{"formula": "amorphous La61W39 oxide", "xc": "ML-r2SCAN+rVV10", "remark": "a learned potential made the glass", "Young modulus [GPa]": 60}
{"formula": "amorphous 53.1HfO2–33.9ZrO2–13Al2O3 (mol%)", "xc": "ML-r2SCAN+rVV10", "remark": "a learned potential made the glass", "Young modulus [GPa]": 148}
{"formula": "amorphous 93.6GeO2–6.4B2O3 (mol%)", "xc": "ML-r2SCAN+rVV10", "remark": "a learned potential made the glass", "Young modulus [GPa]": 42}
{"formula": "amorphous Sn72Ga21Al7 oxide", "xc": "ML-r2SCAN+rVV10", "remark": "a learned potential made the glass", "Young modulus [GPa]": 133}
{"formula": "amorphous 84TeO2–16HfO2 (mol%)", "xc": "ML-r2SCAN+rVV10", "remark": "a learned potential made the glass", "Young modulus [GPa]": 52}
{"formula": "a-Ba44S38Se18", "xc": "ML-r2SCAN+rVV10", "remark": "a learned potential made the glass", "Young modulus [GPa]": 33}
{"formula": "amorphous Nb24As17Se59", "xc": "ML-r2SCAN+rVV10", "remark": "a learned potential made the glass", "Young modulus [GPa]": 29}
{"formula": "Fe68Ti8Si13Cr11 metallic glass", "xc": "ML-r2SCAN meta-GGA", "remark": "a learned potential made the glass; the modulus is about 15% above a fully relaxed glass's", "Young modulus [GPa]": 142}
{"formula": "amorphous Ge20Sn16Se64", "xc": "ML-r2SCAN+rVV10", "remark": "a learned potential made the glass", "Young modulus [GPa]": 19}
{"formula": "a-Ge38Sb18S27Te17", "xc": "ML-r2SCAN+rVV10", "remark": "a learned potential made the glass", "Young modulus [GPa]": 32}
{"formula": "a-In23Sb5S41Te31", "xc": "ML-r2SCAN+rVV10", "remark": "a learned potential made the glass", "Young modulus [GPa]": 28}
{"formula": "amorphous 47.2WO3–28.6HfO2–12.4Na2O–11.8Ga2O3 (mol%)", "xc": "ML-r2SCAN+rVV10", "remark": "a learned potential made the glass", "Young modulus [GPa]": 53}
{"formula": "a-Ta67N23Ti7H3 (density 2.639 g/cm³)", "xc": "ML-r2SCAN+rVV10", "remark": "a learned potential made the glass", "Young modulus [GPa]": 252}
{"formula": "amorphous 66HfO2–34BaO (mol%)", "xc": "ML-r2SCAN+rVV10", "remark": "a learned potential made the glass", "Young modulus [GPa]": 84}
{"formula": "a-Sb20In7Te73", "xc": "ML-r2SCAN+rVV10", "remark": "a learned potential made the glass", "Young modulus [GPa]": 21}
{"formula": "amorphous Zn57Sn26Si17 oxide", "xc": "ML-r2SCAN+rVV10", "remark": "a learned potential made the glass", "Young modulus [GPa]": 100}